Estimates for ideal, clean interfaces

ErMg(100) [Pm-3m] on top of HfZrO4(001) [P-1] [baddeleyite (001)] was studied in ML-estimated r2SCAN+rVV10 (remark: this method failed a lab check: work of separation), where its work of separation equals 3.08 J/m².

Within ML-estimated r2SCAN+rVV10, TiAl(001) [P4/mmm] on top of SrS(100) [Fm-3m] (remark: this method failed a lab check: work of separation) is found to have a work of separation of 1.19 J/m².

VTc(100) [Pm-3m] on top of W(100) [Im-3m] was studied in ML-estimated r2SCAN+rVV10, where its work of separation equals 6.07 J/m².

BaAg5(10-10) [P6/mmm] on top of PtTe2(0001) [P-3m1] was studied in ML-estimated r2SCAN+rVV10, where its work of separation equals 1.13 J/m².

Within ML-estimated r2SCAN+rVV10, TbHg(110) [Pm-3m] on top of Lu2Sn2O7(110) [Fd-3m] (remark: this method failed a lab check: work of separation) is found to have a work of separation of 2.7 J/m².

Within ML-estimated r2SCAN+rVV10, Im-3m Ta(110) on F-43m ZnTe(110) (remark: this method failed a lab check: work of separation) is found to have a work of separation of 2.02 J/m².

Within ML-estimated r2SCAN+rVV10, LaFeO3(110) [Pnma] on top of CaSnO3(0001) [R-3] is found to have a work of separation of 1.4 J/m².

Re(10-10) [P63/mmc] on top of KCl(100) [Fm-3m] was studied in ML-estimated r2SCAN+rVV10 (remark: this method failed a lab check: work of separation), where its work of separation equals 0.53 J/m².

Within ML-estimated r2SCAN+rVV10, Pm-3m HoRh(110) on P-3m1 MgBe2N2(10-11) (remark: this method failed a lab check: work of separation) is found to have a work of separation of 1.33 J/m².

V3Si(100) [Pm-3n] on top of Pt(110) [Fm-3m] was studied in ML-estimated r2SCAN+rVV10, where its work of separation equals 5.94 J/m².

SrBi2Ta2O9(100) [Cmc21] on top of La4Ti3O12(10-14) [R-3] was studied in ML-estimated r2SCAN+rVV10, where its work of separation equals 1.75 J/m².

Ag(111) [Fm-3m] on top of Fe3Al(110) [Fm-3m] was studied in ML-estimated r2SCAN+rVV10, where its work of separation equals 2.74 J/m².